Within an ML model of a learned potential, amorphous Ge18Si18As38S26 (at.%) is found to have a specific mass of 3.47 g/cm^3.
Within an ML model of a learned potential, amorphous Mn46Ti29Sc25 oxide is found to have a specific mass of 3.92 g/cm^3.
amorphous (SiO2)0.795(Al2O3)0.157(Y2O3)0.048 was studied in an ML model of a learned potential, where its specific mass equals 2.53 g/cm^3.
Within an ML model of a learned potential, amorphous S oxynitride with 14% N is found to have a specific mass of 2.98 g/cm^3.
amorphous Si45Mg39Ti16 oxynitride with 21% N was studied in an ML model of a learned potential, where its specific mass equals 2.90 g/cm^3.
Within an ML model of a learned potential, amorphous Si0.42Al0.35Ta0.23O1.09N0.56 is found to have a specific mass of 4.24 g/cm^3.
amorphous Si13As10Te67Se10 (at.%) was studied in an ML model of a learned potential, where its specific mass equals 4.95 g/cm^3.
amorphous As41Ge5Se45S9 was studied in an ML model of a learned potential, where its specific mass equals 4.04 g/cm^3.